Formula	Space group	Theory	Result
BaFeW2O8	C2/m, monoclinic	ML-r2SCAN+U	density 5.9 g/cm³
MgInTlSe4	I-4, tetragonal	ML-r2SCAN+rVV10	elastic constant (C12) 24 GPa